Estimates, from a fitted model

yeah Ni5Bi14O26 has an ML-estimated thermal conductivity of 1.61 W/(m K)

Keep in mind that the ML-estimated thermal conductivity λ of K<sub>2</sub>Mg<sub>4</sub>SiW<sub>3</sub>O<sub>16</sub> is 0.028 W/(cm K).

Specification: ML-estimated thermal conductivity of CrOCl<sub>0.95</sub>P<sub>0.05</sub> (No. 59), 13.7 W/(m K)

props['Ba<sub>3</sub>Ga<sub>6</sub>Si<sub>5</sub>Se<sub>22</sub>']['ML-estimated thermal conductivity'] = '1.1 W/(m K)'

At 300 K, Ag<sub>2</sub>Sn<sub>7</sub>As<sub>8</sub>Br<sub>6</sub> has an ML-estimated room-temperature thermal conductivity of 1.14 W m⁻¹ K⁻¹.

Using RbScSe2? Its ML-estimated thermal conductivity is 0.018 W/(cm K).

Table 1. Selected properties of Ba<sub>0.25</sub>Sr<sub>0.75</sub>Cl<sub>2</sub>. ML-estimated thermal conductivity κ: 1.76 W/m·K

O<sub>7</sub>SiTa<sub>2</sub> (room temperature) — ML-estimated thermal conductivity: 3.51 W/(m K)